Estimates for ideal, clean interfaces

When Cmcm CaTi2O4(001) on P21212 Pd7Se4(010) is calculated with ML-estimated r2SCAN+rVV10, the separation work is 2.3 J m⁻². We ran ML-estimated r2SCAN+rVV10 on I4/mcm V5Si3(101) on I4/mmm MoSi2(101) and found that its separation work is 4 J m⁻². When Pt3Sn(111) in contact with V-terminated cubic perovskite-structured SrVO3(001) is calculated with ML-estimated r2SCAN+rVV10 (remark: this method has passed no lab check, and failed one on pairs that react), the ideal work of separation (W_sep) is 1.2 J m⁻². When LaRh(010) on NdCd(110) is calculated with ML-estimated r2SCAN+rVV10, the separation work is 1.5 J m⁻². We ran ML-estimated r2SCAN+rVV10 on niobium disilicide (10-10) on zirconium monotelluride (10-10) and found that its separation work is 1.4 J m⁻². When HoTl(110) on KSmS2(10-14) is calculated with ML-estimated r2SCAN+rVV10 (remark: this method failed a lab check: work of separation), the separation work is 1 J m⁻². We ran ML-estimated r2SCAN+rVV10 on Nb5N6(0001) on aluminum tetraoxycarbide (110) (remark: this method failed a lab check: work of separation) and found that its separation work is 2 J m⁻². When La(001) on TaB(111) (CrB structure) is calculated with ML-estimated r2SCAN+rVV10 (remark: this method has passed no lab check, and failed one on pairs that react), the ideal work of separation (W_sep) is 3 J m⁻². We ran ML-estimated r2SCAN+rVV10 on FeNi3(110) on Pd5B2(100) and found that its separation work is 3.6 J m⁻². When P21/m TaS3(10-1) on Pm-3n W(110) is calculated with ML-estimated r2SCAN+rVV10, the separation work is 2.7 J m⁻². When I4/mmm In(001) on F-43m ZnSe(110) is calculated with ML-estimated r2SCAN+rVV10 (remark: this method failed a lab check: work of separation), the separation work is 0.6 J m⁻². When FeAl3Si2(110) on lithium(110) is calculated with ML-estimated r2SCAN+rVV10, the separation work is 1.8 J m⁻². We ran ML-estimated r2SCAN+rVV10 on P4/mmm FePd(101) on Pm-3n W(111) and found that its separation work is 4.5 J m⁻². When Pnma PdSi(111) on P-3m1 Pr2O3(0001) is calculated with ML-estimated r2SCAN+rVV10 (remark: this method failed a lab check: work of separation), the separation work is 1.4 J m⁻². We ran ML-estimated r2SCAN+rVV10 on molybdenum(100) on Te2SO7(010) (remark: this method failed a lab check: work of separation) and found that its separation work is 1.1 J m⁻². When I41/amd Mo2N(001) on R-3m KPrO2(0001) is calculated with ML-estimated r2SCAN+rVV10 (remark: this method failed a lab check: work of separation), the separation work is 0.5 J m⁻².